Values estimated by a neural network (not simulated directly).

When LuDyO₂(O₂) in Cm is calculated with ML-r²SCAN, the Fröhlich electron-phonon coupling parameter for holes is 4.
When Ag2TeCl6 in P-31m is calculated with ML-r2SCAN shifted to the HSE06 gap + SOC, the maximum theoretical PV efficiency for a 0.5-micrometer-thick absorber (direct absorption only) is 6 %.
When a-As₅Ge₁₉S₅₈Te₁₈ is calculated with ML-r2SCAN+rVV10 (remark: a learned potential made the glass), the mean bond distance is 2.31 Å.
When Zr₆Ir₇Al₁₆ in Fm3̄m is calculated with ML-r²SCAN, the maximum atomic magnetic moment μ_max is 0.17 μB.
We ran ML-r2SCAN+rVV10 on C₁₃H₁₄LiBrN₂O₄Te₂ in P1̄ and found that its elastic constant C33 is 23 GPa.
We ran ML-r²SCAN on Mg₂InIrSn₄ in Amm2 and found that its elastic anisotropy (universal index) is 1.1.
We ran ML-r²SCAN on Ca3Pd3Ga8 in Immm and found that its product of bulk resistivity and mean free path (ρ0λ) along the optimal axis is 17 ×10⁻¹⁶ Ω m².
We ran ML-r²SCAN on Ca2HfIn3Sn4Ir in C2/m and found that its spectral reflectance R(λ) at 450 nm is 56 %.